Estimates, from a fitted model

For each compound: ML-estimated bulk modulus B [GPa]; ML-estimated nanoindentation hardness [HV]; ML-estimated volume per atom [Å³]
lithium gallium aluminum phosphide (Li3Ga0.8Al0.2P2) = 48.8 578 16.3
Ga3Ag3Se2S4 = 60 220 22
intermetallic Fe3Pb = 93 290 14.8
erbium zirconium oxide (Er2Zr2O7) = 171 1300 13.0
potassium calcium hydride (KCaH3) [Pm-3m] = 26.6 140 17.4
BaLa2CaO5 = 100 594 16.9
barium phosphide (BaP) = 37.3 280 33
manganese bismuth oxide (Mn4Bi3O10) = 108 710 12.3
intermetallic VNi = 187 390 12.1
Mg(AsCl6)2 = 9.8 100 28
intermetallic Ir0.55Ru0.45 = 332 330 13.8
Fe0.77Mn0.23 = 139 370 12.0
intermetallic Yb7Ni3 = 37.1 130 27
thallium chromium manganese oxide (Tl1.8Cr0.2Mn2O7) = 146 750 12.1
Cs3EuSeBr6Cl3 = 13.3 90 35
PH6PdSe5N [Pmn2_1] = 15.1 120 17.1
intermetallic La3V8Mo = 94 360 18.7
gold silicide (Au3Si) [Pm-3n] = 135 310 16.4
Rb2Mg1.9Cu0.1Si2O7 = 67 674 14.8
Sr3MgRu3Br2O15 = 68 534 14.7
SrTiSi2O7 = 108 800 12.5
hafnium bromide (HfBr4) = 11.7 70 33
Mo0.01W0.99 = 314 450 15.8
lanthanum manganese gallium oxide (LaMn0.47Ga0.53O3) = 162 1000 12.0
Ge4Se15 = 15.1 74 28
intermetallic Sr4Li3Bi6 = 33.8 130 31
intermetallic Ce11Co4In9 = 58 350 26
CdSeO4 = 63 260 13.4
CoBi2F12 = 23.9 200 14.3
CsEuFe4Sb4 = 39.4 340 25
intermetallic Ir3Sn2 [P6_3/mmc] = 198 749 17.5
lithium copper bromide (LiCu2Br5) = 16.6 100 24